Estimates, from a fitted model

# ML-estimated shear sound velocity [km/s]; ML-estimated compression modulus [GPa]; ML-estimated thermal conductivity k [W/(m K)]
Sr2GeTe2S2 (P21/m) is 1.92 35.0 0.92
GeNa$_2$O$_9$SeY$_2$ is 3.20 97 1.82
BaPdSb (P6$_3$/mmc, No. 194) is 1.82 55 13.6
IrSTi$_2$ is 2.95 183 8.4
Cs$_2$O$_4$Pd$_3$ is 1.52 35.9 2.68
CaAl2S3.9Se0.1 is 3.24 45.1 2.18
C$_2$CoNb$_3$ is 3.93 250 14.7
CeCo₁.₅₃As₂Rh₀.₂₅ is 2.73 96 2.78
GaMgNdSb$_4$Si is 2.13 54 2.16
C$_2$GeHf$_3$ is 3.28 201 28.4
Sr$_{0.75}$Eu$_{0.25}$Cl$_2$ is 2.12 36.3 1.06
NaPS$_4$Sn is 1.95 20.8 0.98
Cu$_2$O$_4$Si is 3.34 96 5.4
CCr$_2$O$_4$ (Imma, No. 74) is 3.88 121 5.8
BeSb$_2$Si is 2.97 66 37.7
MoN$_3$Na$_3$ is 2.94 49.5 4.07